Neural-network predictions for materials that may not exist (not first-principles results).

CdK2Cs2Sb2 (space group R-3m, no. 166) by ML-r2SCAN+rVV10 => shear modulus 4.9 GPa
Sn5Ge2Pd3S5 (space group P-1, no. 2) by ML-r2SCAN+rVV10 => shear modulus 32.4 GPa
Sr5Pt4Ir (space group P4/mmm, no. 123) by ML-r²SCAN => shear modulus 28.5 GPa
Sr6La2Cr3In5O21 (space group Cmc21) by ML-r²SCAN => shear modulus 70 GPa
Cs12Rb2Se7 (space group R-3, no. 148) by ML-r²SCAN => shear modulus 5.6 GPa
nickel(II) tungstate (space group I41md, no. 109) by ML-r2SCAN+U => shear modulus 88 GPa
Sr4LaB12Pd7N2 (space group R-3m, no. 166) by ML-r²SCAN => shear modulus 72 GPa
Ti6Zr4KCs7Ge6O35Te (space group P1, no. 1) by ML-r²SCAN => shear modulus 26.4 GPa
Na2AlO4B (space group P21/c, no. 14) by ML-r²SCAN => shear modulus 29.6 GPa
Co12Yb2P7 (space group P-6, no. 174) by ML-r²SCAN => shear modulus 110 GPa
Ta10Y7B3C9 (space group R-3m, no. 166) by ML-r²SCAN => shear modulus 106 GPa
InLa2Te (space group R-3m, no. 166) by ML-r2SCAN+rVV10 => shear modulus 20.3 GPa
SnCs5P3 (space group Pnma, no. 62) by ML-r²SCAN => shear modulus 7.3 GPa
V4BeTi8Ge9 (space group Pnma, no. 62) by ML-GGA-PBEsol => shear modulus 102 GPa
C6H12N2O5S (space group P-1, no. 2) by ML-r²SCAN => shear modulus 7.2 GPa
InHg2Ag2 (space group P-3m1, no. 164) by ML-r²SCAN => shear modulus 11.9 GPa